# Approximate values from a learned model for known or invented materials

C15H18FeLiN (P-1) / ML-r2SCAN and r2SCAN+rVV10 / εs 3.86
NaZnInS3 (R3m) / ML-r2SCAN and r2SCAN+rVV10 / εs 11.3
C12H26O2 (P21/c) / ML-DFT-HSE06 / εs 3.62
tetragonal magnesium chloride (No. 136) / ML-r2SCAN+U and HSE06 / εs 6.18
Zr7O13 (P-1) / ML-r2SCAN+U, with HSE06's ε∞ / εs 25.4
hexagonal Zr₂ZnCl₁₀ (No. 189) / ML-DFT-r2SCAN / εs 6.47
monoclinic GeSiAs₂ (No. 10) / ML-DFT-r2SCAN / εs 8.9
Pb2SnRuO6 (R-3m) / ML-r2SCAN+U and HSE06 / εs 49.4
Cu3TaTe2Se2 (P321) / ML-DFT-r2SCAN / εs 8.2
triclinic Fe₁₁V₂Ti₅Mg₈O₃₄ (No. 1) / ML-r2SCAN+U / εs 16.5
BaCd4HgTe2Se4 (P1) / ML-r2SCAN and r2SCAN+rVV10 / εs 13.5
rhombohedral Al₂GaRhSm₄O₁₂ (No. 148) / ML-DFT-r2SCAN / εs 22.7
rhombohedral MnMgGe₂O₆ (No. 146) / ML-r2SCAN+U, with HSE06's ε∞ / εs 11.0
monoclinic Bi₂Pb₂S₅ (No. 8) / ML-r2SCAN+rVV10 / εs 79
rhombohedral ErRbTe₂ (No. 166) / ML-r2SCAN and r2SCAN+rVV10 / εs 11.3
monoclinic BaLa₂S₅O₁₄ (No. 15) / ML-DFT-r2SCAN / εs 10.2